Estimated by a model fitted to DFT

Q: What does ML-predicted r2SCAN+rVV10 give for chalcopyrite-type CuPN₂(101) deposited on hexagonal BeO(112̄0)?
A: The work of separation is 0.95 J/m².

Task: estimate the ML-predicted r2SCAN+rVV10 result for trigonal SrMg₂As₂(0001) deposited on rhombohedral CaCN₂(011̄2).
Answer: work of separation 0.87 J/m²

Task: estimate the ML-predicted r2SCAN+rVV10 result for tetragonal SnO₂(110) deposited on orthorhombic Sn₂S₃(001).
Answer: work of separation 0.51 J/m²

Task: estimate the ML-predicted r2SCAN+rVV10 result for tetragonal Ti₅Si₄(001) deposited on tetragonal InBi(001).
Answer: work of separation 1.9 J/m²

Task: estimate the ML-predicted r2SCAN+rVV10 result for B2 HoHg(110) deposited on tetragonal LaCuOSe(100) (remark: this method failed a lab check: work of separation).
Answer: work of separation 1.69 J/m²

Q: What does ML-predicted r2SCAN+rVV10 give for 3C-Ag(110) deposited on 4H-CdBr₂(0001) [4H polytype] (remark: this method failed a lab check: work of separation)?
A: The work of separation is 0.42 J/m².

Task: estimate the ML-predicted r2SCAN+rVV10 result for trigonal HfTe₂(0001) deposited on FeSi-type PdGa(100).
Answer: work of separation 0.76 J/m²

Q: What does ML-predicted r2SCAN+rVV10 give for cubic V₃Sn(110) deposited on monoclinic Nb₂Se(001)?
A: The work of separation is 3 J/m².